Note: every value here is a machine-learned estimate of the named method's result; none was calculated or measured. Some random noise has been added.

The relaxed work of separation (impurity left on the energetically preferred surface) for the Fe(110)/NaCl(110) (rock salt structure) interface after the addition of a sheet density of 7.6e14 N atoms per cm² (remark: not checked against measurements), according to ML-estimated r2SCAN, is 0.3 J/m².
Property: work of separation (relaxed, with the impurity staying on whichever surface gives the lower energy); system: the Pb(001)/RhSi(110) (FeSi structure) junction incorporating Mg at a coverage of 1.19 ML (remark: this method has passed no lab check, and failed one on pairs that react); ML-estimated r2SCAN+rVV10 value: about 1.45 J/m2.
Modelling the interface between V(110) and LaAlO3(11-20) (rhombohedral perovskite structure) containing 13.6 H atoms per square nanometre (remark: not checked against measurements) with ML-estimated r2SCAN, one finds that the work of separation after relaxation is about 1.0 J/m2.
If you need the work of separation after relaxation for the Cu(001)-on-polar orthorhombic hafnia-type HfO2(110) interface carrying Al at 1/3 monolayer coverage (remark: not checked against measurements), ML-estimated r2SCAN gives 2.38 J/m².
The ML-estimated r2SCAN+rVV10 prediction for the relaxed work of separation (impurity left on the energetically preferred surface) of RuAl(110) deposited over Si at an areal density of 11.8 nm^-2 on LaScO3(001) (orthorhombic perovskite structure) (remark: this method failed a lab check: a work of adhesion's change between two substrates) is about 2.3 J/m².
As for the K(110)/TiAl-ended antiperovskite-type Ti3AlC(001) interface after the addition of 7.2 atoms of O per square nanometre (remark: this method has passed no lab check, and failed one on pairs that react), the separation energy per unit area (after relaxation, impurity kept on the side that minimizes the energy) with ML-estimated r2SCAN+rVV10 comes out at 0.6 J/m2.
At the ML-estimated r2SCAN level, the relaxed work of separation (cost per unit area of detaching the film, with the impurity on the more favourable face) for Cd(0001)/CoSi(110) (FeSi structure) with 11.1 Cl atoms per square nanometre between film and substrate (remark: not checked against measurements) is 0.8 J/m2.
The value we adopt for the ML-estimated r2SCAN work of separation after relaxation of Ir(111) in contact with tetragonal zirconia-type ZrO2(101) across an interface containing an amount of B equivalent to 1/4 ML (remark: not checked against measurements) is about 1.6 J/m2.
Next is a layer of CuZn(110) on a substrate of rhombohedral MoB2-type MoB2(01-12) with 3/4 ML of C sandwiched between them (remark: this method has passed no lab check, and failed one on pairs that react), where ML-estimated r2SCAN+rVV10 puts the relaxed separation energy per unit area at about 2.1 J/m2.
